Formula; Symmetry; Method; Shear modulus [GPa]
MgIrCuAl; F4̄3m; ML-DFT-r2SCAN; 49
C₈H₇N₅O₂; P2₁/m; ML-r2SCAN+rVV10; 6